Estimates, from a fitted model

# ML-estimated direct bandgap [eV]; ML-estimated band gap [electronvolts]; ML-estimated coefficient of linear thermal expansion [10⁻⁶/K]; ML-estimated Debye temperature [K]
Rb₃GaS₃ = 3.9 3.53 26.1 180
LuSb₃O₉ (P2₁/m) = 3.7 3.62 6.0 450
Ni₀.₉₃Fe₀.₀₇WO₄ = 2.6 2.73 8.4 420
YLiSe₂ = 3.5 2.86 17.8 270
ordered KAlSe₀.₅S₁.₅ = 4.3 3.81 24.2 240
ZnAl₀.₄₂Ga₁.₅₈O₄ = 5.4 4.85 7.3 580
HfCu₂S₄ = 1.1 1.03 10.7 250
Li₂SBr₆ (P4/mnc) = 2.7 2.27 36.8 160
ordered GeSb₂Se₁.₅S₃.₅ = 1.8 1.64 16.0 210
KGa = 0.9 0.88 33.4 190
Ga₁.₅₇Fe₀.₄₃O₃ = 3.6 2.84 7.5 570
ordered Cs₀.₅K₀.₅Br = 6.6 6.90 41.1 140
ordered BeSnAs₁.₅P₀.₅ = 1.6 1.27 6.6 360
Cs₀.₉₅Rb₀.₀₅Tl₀.₈₉Cl₃ = 2.5 2.48 30.6 130
I₂O₇ = 3.2 3.11 28.8 270
GaSi₃As₃ = 1.5 1.29 7.4 350
GeSe₀.₆S₀.₄ = 1.3 1.33 13.9 240
Sr3TiN7 = 2.3 1.91 16.2 390
SrDyLiTe₃ = 2.0 2.03 17.3 190
Fe₁.₅₈V₀.₄₂O₃ = 1.8 1.58 9.4 510
Si₀.₉₉In₀.₀₁ = 1.9 1.10 2.7 590
CaCeSi₂S₆ = 2.2 2.39 12.1 310
K₂Ta₄O₁₁ = 4.5 3.94 6.8 380
MgCd₀.₃Zn₂.₇Te₄ = 2.4 2.36 7.4 210